These notes report only estimates from a machine-learned model of what the named methods would give, not calculations or measurements. Some random noise has been added.

For the Ag(001)-on-TaSi2(0001) (C40 structure) interface carrying Cl at a dose of 3.0e14 cm^-2 (remark: this method has passed no lab check, and failed one on pairs that react), the ML-estimated r²SCAN+rVV10 interfacial work of separation is 0.8 J/m².
Going by ML-estimated r²SCAN+rVV10, the relaxed adhesion energy (work per area to split the interface, minimized over which surface keeps the impurity) for an overlayer of Nb(110) on B-terminated Ta2B(001) (CuAl2 structure) with O at a coverage of 0.89 ML at the buried interface (remark: this method has passed no lab check, and failed one on pairs that react) should be 1.12 J/m².
ML-estimated DFT-r2SCAN | Ni(001)/Pd-terminated PdCoO2(0001) (delafossite structure) with 12.5 atoms/nm² of H between film and substrate (remark: not checked against measurements) | work of separation (relaxed separated slabs minus the joined interface, per unit area, with the impurity on its preferred side) | about 3.40 J/m²
We report the ML-estimated r²SCAN+rVV10 relaxed work of separation for the Cd(0001)/B-terminated Mo2B(001) (CuAl2 structure) interface with S at an areal density of 11.4 nm^-2 (remark: this method has passed no lab check, and failed one on pairs that react) as 0.8 J/m².
The ML-estimated r²SCAN+rVV10 prediction for the relaxed separation energy per unit area of the Pd(001)-on-IrO2(110) (rutile structure) interface carrying 3.0 atoms/nm² of O (remark: this method has passed no lab check, and failed one on pairs that react) is 2.3 J/m².
For the work of separation after relaxation of the Sn(100)/W-terminated W2B(001) (CuAl2 structure) boundary decorated with O at a dose of 9.7e14 cm^-2 (remark: not checked against measurements), ML-estimated DFT-r2SCAN yields 0.5 J/m².
Question: For an overlayer of RuAl(110) on Mo2C(111) (ζ-Fe2N structure) with C at a coverage of 0.71 ML at the buried interface (remark: not checked against measurements), what is the work of separation (relaxed, with the impurity staying on whichever surface gives the lower energy) in ML-estimated DFT-r2SCAN? Answer: 3.0 J/m².
For Pd2Si(10-11) (Fe2P structure) coated with Mo(110), with H at a dose of 1.2e15 cm^-2 at the boundary (remark: not checked against measurements), the ML-estimated DFT-r2SCAN relaxed work of adhesion is 1.5 J/m².
For the relaxed separation energy per unit area of the Mo(110)/LaScO3(010) (orthorhombic perovskite structure) interface after the addition of F at a coverage of 3/4 ML (remark: this method failed a lab check: a work of adhesion's change between two substrates), ML-estimated r²SCAN+rVV10 yields 2.0 J/m².
In the ML-estimated r²SCAN+rVV10 description of the Sb(0001)/B-terminated ScB2(11-21) (aluminium diboride structure) interface after the addition of S at 6.7 atoms per nm² (remark: this method has passed no lab check, and failed one on pairs that react), the relaxed work of adhesion is about 0.6 J/m².
Entry for an interface holding C at a coverage of 0.62 ML between Cu(111) and LaScO3(100) (orthorhombic perovskite structure) (remark: not checked against measurements): ML-estimated DFT-r2SCAN work of separation after relaxation = 0.69 J/m².
As for the Cu(001)/SnO2(110) (rutile structure) boundary decorated with 8.2 atoms/nm² of C (remark: not checked against measurements), the impurity-modified work of separation with ML-estimated DFT-r2SCAN comes out at 0.9 J/m².
Property: relaxed adhesion energy (work per area to split the interface, minimized over which surface keeps the impurity); system: the Ag(111)-on-HfO2(111) (baddeleyite structure) interface carrying an amount of C equivalent to 0.86 ML (remark: not checked against measurements); ML-estimated DFT-r2SCAN value: about 0.08 J/m².
